crystal; symmetry; system; theory; remark; result
cubic TiC(100) on rhombohedral In6WO12(11-20); -; -; ML-r²SCAN+rVV10 with HSE06 band edges; this method failed a lab check; φBn 0.87 eV
InxAl1−xAs (x = 0.25)/InxGa1−xAs (x = 0.3125) heterostructure, (001) orientation, at the in-plane lattice constant of InP; -; -; ML-HSE06 + spin-orbit coupling; this method failed a lab check; conduction band offset of In0.3125Ga0.6875As with respect to In0.25Al0.75As -0.78 eV
Cs2CaCdCl6; Fm-3m; -; ML-r²SCAN, quasi-harmonic to first order; -; r²SCAN orientation-averaged coefficient of linear thermal expansion at 300 K 22.9 ppm/K
crystalline Nb3HfN4 in contact with amorphous HfSiO4; -; -; ML-DFT-r2SCAN; a learned potential made the glass; W_sep (unrelaxed) 0.78 J/m2
GdSi/4H-SiC(0001) stack; -; -; ML-DFT-r2SCAN; -; specific interface energy γi 1.94 J/m2
ordered Cs1.5Rb0.5SnPb; P-1; temperature: 300; ML-r²SCAN+rVV10; -; directionally averaged lattice thermal conductivity κl at 300 K for a monoisotopic composition (Peierls–Boltzmann equation, r2SCAN) 0.240 W/(m·K)
Li2MoBr6; R-3; -; ML-DFT-HSE06; -; predicted bandgap energy 0.93 eV
Cu2CdSiTe4; I-42m; Cu migration by the interstitial mechanism, charge: 1, path: the easiest; ML-r²SCAN+rVV10 on a learned potential's paths; -; E_mig 0.20 eV